ML estimates (not calculations):

Q: What does ML-DFT (r2SCAN) give for MgBeSi2As4 (space group I-4)?
A: The electronic part of the relative permittivity at the r²SCAN level is 9.5.

Task: estimate the ML-hybrid DFT (HSE06) result for YAlIrO6 (space group P-31c).
Answer: high-frequency dielectric constant 5.57

Task: estimate the ML-HSE06, on the structure from PBE0 result for RbNbY2O6 (space group Pmn21).
Answer: HSE06 electronic dielectric constant 3.72

Q: What does ML-HSE06, on the structure from r2SCAN+U give for Cu₂NiO₃ (space group Cmmm)?
A: The high-frequency dielectric constant is 5.66.

Q: What does ML-hybrid DFT (HSE06) give for CrSbO₄ (space group C2/m)?
A: The high-frequency dielectric constant is 4.13.

Task: estimate the ML-HSE06, on the structure from r2SCAN+rVV10 result for CsTb₂Sb₂Se₇ (space group P2₁).
Answer: HSE06 electronic dielectric constant 7.65

Task: estimate the ML-DFT (r2SCAN) result for CaPbS₂ (space group Cmmm).
Answer: high-frequency dielectric constant 7.76

Q: What does ML-DFT (r2SCAN) give for Sr₄NbSbPdSe₄ (space group Cm)?
A: The high-frequency dielectric constant is 8.4.

Task: estimate the ML-DFT (r2SCAN) result for Ba₃₃NiTe₃₀O₅ (space group Cmme).
Answer: high-frequency dielectric constant 5.82

Q: What does ML-r2SCANh give for CaMnTi₂O₆ (space group P3m1)?
A: The high-frequency dielectric constant is 5.17.

Q: What does ML-DFT (r2SCAN) give for CdNbO3F (space group P21/m)?
A: The high-frequency dielectric constant is 3.85.

Task: estimate the ML-r2SCAN+U result for Pr2Mo3O12 (space group P21/c).
Answer: high-frequency dielectric constant 3.59

Q: What does ML-hybrid DFT (HSE06) give for AlCu2Sb3Pd3S9 (space group Cm)?
A: The high-frequency dielectric constant is 11.4.

Task: estimate the ML-DFT (r2SCAN) result for Sr₂LaRuO₆ (space group Cc).
Answer: high-frequency dielectric constant 5.22

Task: estimate the ML-PBEsol+U, on the structure from r2SCAN result for Cs₂NiGeO₄ (space group Pca2₁).
Answer: high-frequency dielectric constant 3.44

Task: estimate the ML-hybrid DFT (HSE06) result for CoSF (space group P2/m).
Answer: high-frequency dielectric constant 5.57

Q: What does ML-DFT (r2SCAN) give for HgZnSe2 (space group P4122)?
A: The electronic part of the relative permittivity at the r²SCAN level is 8.4.

Task: estimate the ML-hybrid DFT (HSE06) result for Zn₂Cu₆SnGeP₂₆ (space group P1̄).
Answer: high-frequency dielectric constant 12.0

Task: estimate the ML-DFT (r2SCAN) result for Mg₄BiSbTe₃Se₃ (space group C2/m).
Answer: electronic part of the relative permittivity at the r²SCAN level 12.2

Q: What does ML-DFT (r2SCAN) give for Nb2As24O41 (space group P222)?
A: The high-frequency dielectric constant is 4.50.

Q: What does ML-DFT (r2SCAN) give for CsAcZnS3 (space group Cmcm)?
A: The electronic part of the relative permittivity at the r²SCAN level is 4.22.

Q: What does ML-hybrid DFT (HSE06) give for SrWO₃F₂ (space group Ama2)?
A: The high-frequency dielectric constant is 2.84.

Q: What does ML-DFT (r2SCAN) give for Cs₃Na₂Ga₃O₁₄ (space group Pbca)?
A: The electronic part of the relative permittivity at the r²SCAN level is 2.62.

Q: What does ML-hybrid DFT (HSE06) give for BaSn₂Te₃ (space group P2₁/m)?
A: The high-frequency dielectric constant is 11.8.

Task: estimate the ML-hybrid DFT (HSE06) result for CaNbGaSiO₅ (space group P4₂/mnm).
Answer: high-frequency dielectric constant 4.80

Task: estimate the ML-DFT (r2SCAN) result for K₄Na₃Tl₂Al₃F₁₈ (space group R3̄m).
Answer: electronic part of the relative permittivity at the r²SCAN level 2.22

Q: What does ML-DFT (r2SCAN) give for H₂MgSnS₄ (space group Pmn2₁)?
A: The electronic part of the relative permittivity at the r²SCAN level is 4.50.

Q: What does ML-hybrid DFT (HSE06) give for Y₄Ag₄Ge₃Se₆O₆ (space group P3m1)?
A: The high-frequency dielectric constant is 6.89.

Task: estimate the ML-DFT (r2SCAN) result for KEr₂CuSe₄ (space group P4₂/ncm).
Answer: electronic part of the relative permittivity at the r²SCAN level 6.53

Q: What does ML-r2SCAN+U and HSE06 give for Fe₂Mo₃O₁₂ (space group R3̄)?
A: The high-frequency dielectric constant is 3.65.

Task: estimate the ML-r2SCANh result for In24GeSi23O72 (space group P312).
Answer: high-frequency dielectric constant 3.36

Q: What does ML-DFT (r2SCAN) give for Ca₃InSb₃ (space group Pnma)?
A: The high-frequency dielectric constant is 11.6.